ML estimates for possibly hypothetical materials (not first-principles results):

ML-HSE06 with spin–orbit coupling run on interface of GaP0.0625As0.9375 with MgS, coherently strained to (001)-oriented AlAs0.875Sb0.125 (remark: this method failed a lab check) finished: conduction band offset ΔEc (positive if lower in GaAs0.9375P0.0625) = 0.6 eV
an ML model of a learned potential run on amorphous Te0.45As0.39Ge0.11S0.05 finished: density = 5.0 g/cm³
ML-r2SCAN meta-GGA run on Ta2CuGePd12 (F-43m), (111) surface finished: WF = 4.8 eV
ML-r2SCAN+rVV10 run on Te3 Y4 Zn1 (Cmmm, No. 65) finished: plasma frequency = 2.4 eV